Machine-learning estimates, not calculations

Compound & Space group & Case & Method & Remark & Result \\
\hline
zinc-blende SiGe & - & Sr on Ge's site next to interstitial Na, an ordered alloy & surrogate HSE06 & shallow levels aren't counted & ε(+1/0) measured down from the conduction band edge 0.76 eV \\
hafnon, HfSiO4 & - & As_O-Sn_Si complex & ML-HSE06 & shallow levels aren't counted & charge transition level (0/-1) below the conduction band minimum 4.15 eV \\
wurtzite ZnO & - & vacancy on the O site beside Br at an O site & ML-predicted HSE06 & shallow levels aren't counted & transition level below conduction band (+3/+1) 1.36 eV \\
monoclinic HfO2 & P21/c & B on Hf's site next to interstitial O & ML-HSE06 & shallow levels aren't counted & transition level below conduction band (-1/-3) 3.03 eV \\
4H-SiC & - & Mg-on-C substitution next to interstitial F & surrogate HSE06 & shallow levels aren't counted & +3/+2 thermodynamic level below the CBM 2.98 eV \\
bulk 2H-WS2 & - & first-neighbour pair formed by the Mg-on-W substitution and Re substituting for W & surrogate HSE06 & shallow levels aren't counted & -1/-2 transition level relative to the CBM (downward) 0.9 eV \\
zinc-blende GaP & F-43m & Si_Ga-Mn_i complex & ML-HSE06 & shallow levels aren't counted & +1/0 level below the conduction band minimum 0.44 eV \\
zinc-blende CdTe & F-43m & Sc on Cd's site next to a vacancy of Te & ML-HSE06 & shallow levels aren't counted & CBM-referenced depth of ε(+3/+1) 0.79 eV \\